Machine-learning estimates, not calculations

At the ML-predicted HSE06 level, Na on Hf's site next to Ti on Hf's site in polar orthorhombic HfO2 shows a fixed-charge binding energy (q = 0) of 0.52 eV.